Estimated by a model fitted to DFT

Within estimated HSE06, lithium on the hafnium site complexed with an oxygen monovacancy in monoclinic hafnium oxide is found to have a complex binding energy (Li_Hf⁻¹ + V_O⁺² → (Li_Hf-V_O)⁺¹, energy cost of separating the pair) of 1.75 eV.